bismuth scandium oxide BiScO3 (#194), (10-10) surface plane, from the bulk band edges by ML-HSE06 -> ionization potential (IP) 5.65 eV
CsNiBr3 (P63/mmc), (11-20) surface, from the bulk band edges by ML-HSE06 -> ionization potential (IP) 6.92 eV